| crystal | symmetry | case | method | remark | result |
|---|---|---|---|---|---|
| Mg6Ta4Sb2O21 | P21/c, #14 | titanium dopant on a tantalum site (Ti_Ta), optimal growth conditions for forming the defect | ML-r2SCAN with HSE06 band edges | further charges may be stable | E_form (EF at midgap) 0.33 eV |
| ZnS | F-43m, #216 | nitrogen dopant on a sulfur site (N_S) | an ML model of the study of a defect (r2SCAN, against HSE06's band edges, with one trapped carrier's self-interaction removed) | further charges may be stable | defect formation energy at mid-gap under the most favorable growth conditions 1.50 eV |
| AgAlSeO | Cc, #9 | aluminum vacancy (V_Al), optimal growth conditions for forming the defect | ML-r2SCAN+rVV10 with HSE06 band edges | further charges may be stable | E_form (EF at midgap) 3.53 eV |
| RhGeTe | Pbca, #61 | hydrogen in an interstitial position (H_i), optimal growth conditions for forming the defect | ML-r2SCAN with HSE06 band edges | further charges may be stable | E_form (EF at midgap) 1.24 eV |